The numbers that follow are not calculations or measurements: all are machine-learned estimates of what the specified method would give. Some random noise has been added.

In this work, the binding energy (drop in energy from two distant neutral defects to one neutral pair) for a complex of O occupying one Ge site and Mn substituting for Ge at nearest-neighbour separation in SiGe, ordered as zinc blende (the real alloy is random) at the estimated HSE06 level is about 1.3 eV.
Method: estimated HSE06; property: interstitial detachment energy (cost of moving the added interstitial far from the cluster, all species neutral); structure: Ge containing Ni at an interstitial site attached to the dopant-decorated vacancy S4V; value: 1.7 eV.
For substitutional Fe on the Si site and the Sb-on-Si substitution in adjacent positions in the Si lattice, the estimated HSE06 binding energy (energy released when two neutral defects form a neutral pair) is 1.67 eV.
With exchange and correlation described by estimated HSE06, the pairing energy (isolated neutral defects minus neutral pair, positive if bound) for the nearest-neighbour configuration of Ba occupying one Si site and substitutional Ba on the Ge site in SiGe, ordered as zinc blende (the real alloy is random) is about 2.30 eV.
According to estimated HSE06, the binding energy for a pair of adjacent defects in germanium comprising an interstitial Au atom and S substituting for Ge (remark: all defects neutral) equals 1.72 eV.
Note on an interstitial Ti atom next to a substitutional Zn atom in Ge: pair binding energy (energy of the isolated neutral defects minus that of the neutral pair) with estimated HSE06 is 1.86 eV.
With estimated HSE06, the cumulative binding energy for a vacancy with one Zn and one Be on neighbouring lattice sites in Si (Fd-3m) (remark: all defects neutral) is 3.5 eV.
